Neural-network predictions for real and hypothetical materials (not first-principles results):

ML-r2SCAN+rVV10 predicts that a-GeO2-ZrO2-In2O3 (molar ratio 81.9:14.5:3.6) (remark: a learned potential made the glass) has a mass density (ρ) of 4.18 g/cm^3. ML-r2SCAN+rVV10 predicts that a-Si0.56Ti0.26Y0.18O1.04N0.58 (remark: a learned potential made the glass) has a mass density (ρ) of 3.56 g/cm^3. ML-r2SCAN+rVV10 gives a-SiO2–SrO–BaO (71 mol% SiO2, 15 mol% SrO, 14 mol% BaO) (remark: a learned potential made the glass) a mass density (ρ) of 3.23 g/cm^3. ML-r2SCAN+rVV10 predicts that a-Lu2O3–TiO2 (37 mol% Lu2O3, 63 mol% TiO2) (remark: a learned potential made the glass) has a mass density (ρ) of 6.95 g/cm^3. ML-r2SCAN+rVV10 predicts that a-Ta2O5–La2O3–MgO (48.6 mol% Ta2O5, 38.3 mol% La2O3, 13.1 mol% MgO) (remark: a learned potential made the glass) has a mass density (ρ) of 7.17 g/cm^3. ML-r2SCAN+rVV10 gives amorphous C83Ti17 oxide (remark: a learned potential made the glass) a mass density (ρ) of 2.98 g/cm^3. ML-r2SCAN+rVV10 gives amorphous Al69Fe31 oxide (remark: a learned potential made the glass) a mass density (ρ) of 3.74 g/cm^3. ML-r2SCAN+rVV10 gives a-HfO2–SrO (66 mol% HfO2, 34 mol% SrO) (remark: a learned potential made the glass) a mass density (ρ) of 7.60 g/cm^3. ML-r2SCAN+rVV10 gives a-MgO–SiO2–Al2O3 (46.7 mol% MgO, 42.2 mol% SiO2, 11.1 mol% Al2O3) (remark: a learned potential made the glass) a mass density (ρ) of 2.81 g/cm^3. ML-r2SCAN+rVV10 gives a-TiO2–SiO2–Ta2O5 (77.2 mol% TiO2, 16.9 mol% SiO2, 5.8 mol% Ta2O5) (remark: a learned potential made the glass) a mass density (ρ) of 4.15 g/cm^3. ML-r2SCAN+rVV10 predicts that a-La2O3–B2O3–ZrO2–Ta2O5 (46.5 mol% La2O3, 22.8 mol% B2O3, 24.6 mol% ZrO2, 6.1 mol% Ta2O5) (remark: a learned potential made the glass) has a mass density (ρ) of 5.70 g/cm^3. ML-r2SCAN+rVV10 predicts that a-Si0.84B0.16O1.62N0.2 (remark: a learned potential made the glass) has a mass density (ρ) of 2.23 g/cm^3. ML-r2SCAN+rVV10 predicts that a-SiO2–B2O3–La2O3 (67.5 mol% SiO2, 28.5 mol% B2O3, 4 mol% La2O3) (remark: a learned potential made the glass) has a mass density (ρ) of 2.36 g/cm^3. ML-r2SCAN+rVV10 gives amorphous Hf60Ti19La13Ba8 oxide (remark: a learned potential made the glass) a mass density (ρ) of 7.60 g/cm^3. ML-r2SCAN meta-GGA predicts that a-B50Co26Y24 (remark: a learned potential made the glass) has a mass density (ρ) of 5.59 g/cm^3. ML-r2SCAN+rVV10 gives amorphous Hf66Ba34 oxide (remark: a learned potential made the glass) a mass density (ρ) of 7.66 g/cm^3. ML-r2SCAN+rVV10 predicts that a-Nb2O5–TiO2–WO3–SiO2 (31.6 mol% Nb2O5, 36.8 mol% TiO2, 21.1 mol% WO3, 10.5 mol% SiO2) (remark: a learned potential made the glass) has a mass density (ρ) of 4.23 g/cm^3. ML-r2SCAN+rVV10 predicts that a-La2O3–ZnO–Al2O3 (46.9 mol% La2O3, 43.8 mol% ZnO, 9.4 mol% Al2O3) (remark: a learned potential made the glass) has a mass density (ρ) of 5.86 g/cm^3. ML-r2SCAN+rVV10 gives amorphous Hf59Zr27Al8Ba6 oxynitride with 28% N (remark: a learned potential made the glass) a mass density (ρ) of 7.88 g/cm^3. ML-r2SCAN meta-GGA gives Ni51Zn49 amorphous alloy (remark: a learned potential made the glass) a mass density (ρ) of 8.37 g/cm^3. ML-r2SCAN+rVV10 gives a-Ta2O5–ZrO2–TiO2–HfO2 (22 mol% Ta2O5, 41.5 mol% ZrO2, 20.7 mol% TiO2, 15.9 mol% HfO2) (remark: a learned potential made the glass) a mass density (ρ) of 6.71 g/cm^3. ML-r2SCAN+rVV10 gives a-HfO2–GeO2–B2O3 (60.7 mol% HfO2, 34.6 mol% GeO2, 4.7 mol% B2O3) (remark: a learned potential made the glass) a mass density (ρ) of 7.08 g/cm^3. ML-r2SCAN+rVV10 predicts that a-SnO2–P2O5–Al2O3 (83.7 mol% SnO2, 12.8 mol% P2O5, 3.5 mol% Al2O3) (remark: a learned potential made the glass) has a mass density (ρ) of 5.39 g/cm^3. ML-r2SCAN+rVV10 predicts that a-Sn0.6B0.3Si0.1O0.74N0.74 (remark: a learned potential made the glass) has a mass density (ρ) of 5.13 g/cm^3.